Estimated by a model fitted to DFT

formula & space group & case & theory & remark & result \\
\hline
HfO2 & Pca21 & As_O-W_Hf pair & ML-HSE06 & shallow levels aren't counted & -4/-5 thermodynamic level (from VBM) 5.66 eV \\
alpha-quartz SiO2 & - & O interstitial beside a Li interstitial & ML-HSE06 & shallow levels aren't counted & 0/-1 level relative to the VBM 3.18 eV \\
wurtzite GaN & P63mc & 1NN complex of O on the N sublattice with the C_i defect & surrogate HSE06 & shallow levels aren't counted & +1/0 charge-state transition energy above the VBM 2.09 eV \\
rock-salt MgO & - & complex of B replacing a Mg atom and Hf substituting for Mg & ML-HSE06 & shallow levels aren't counted & +1/0 level, VBM-referenced 5.48 eV \\
bulk hexagonal BN & - & nearest-neighbor pair of a Ca atom occupying a B site and substitutional Be on the B sublattice & estimated HSE06 & shallow levels aren't counted & transition level above valence band (+1/0) 0.68 eV \\
silicon & - & Ag_Si-F_i pair & ML-estimated HSE06 & shallow levels aren't counted & ε(0/-1) − E_V 0.84 eV \\
wurtzite AlN & P63mc & Co at an interstitial site and the B_Al substitutional defect on neighbouring sites & ML-HSE06 & shallow levels aren't counted & ε(+3/+2) referenced to the valence band edge 0.35 eV \\
β-Ga2O3 & - & nearest-neighbour configuration of S occupying one O site and a single Y atom replacing Ga & ML-predicted HSE06 & shallow levels aren't counted & ε(+2/0) above the valence band maximum 1.71 eV \\
zircon, ZrSiO4 & - & Mg_Zr-Na_Si pair & ML-HSE06 & shallow levels aren't counted & transition level above valence band (+2/+1) 0.15 eV \\
alpha-Al2O3 & - & Li_Al-Ti_Al complex & ML-estimated HSE06 & shallow levels aren't counted & transition level above valence band (+1/0) 0.82 eV \\
sinoite (Si2N2O) & - & silicon atom occupying a nitrogen site paired with a silicon vacancy & surrogate HSE06 & shallow levels aren't counted & energy of the +1/-1 transition above the valence band top 2.84 eV \\
SiGe, ordered as zinc blende (the real alloy is random) & - & S on Si's site next to interstitial Ni & ML-estimated HSE06 & shallow levels aren't counted & location of ε(+2/+1) above the valence band edge 0.31 eV \\
zinc-blende ZnTe & - & Sc_Zn-Ti_Zn pair & surrogate HSE06 & shallow levels aren't counted & transition level for +2/+1 relative to the VBM 0.48 eV \\
rutile (TiO2) & - & complex of a Mn atom occupying a Ti site and a H interstitial & ML-estimated HSE06 & shallow levels aren't counted & transition level above valence band (+1/0) 1.64 eV \\
β-Si3N4 & - & nearest-neighbor pair of interstitial H and a Ga atom occupying a N site & estimated HSE06 & shallow levels aren't counted & -2/-3 charge-state transition energy above the VBM 5.33 eV \\
3C-SiC & - & nearest-neighbour pair of Cl at a site normally held by C and Cl on the C sublattice & estimated HSE06 & shallow levels aren't counted & +6/+4 ionization level above the VBM 0.26 eV \\